La5RhSn2 [Pbam]
functional: ML-r2SCAN
400–700 nm absorption cross section per volume of a sphere in water in the small-particle limit: 17.2 μm²/μm³

Sn3Au2PdBa3 [P3m1]
functional: ML-r2SCAN
reflectivity (550 nm): 47.9 %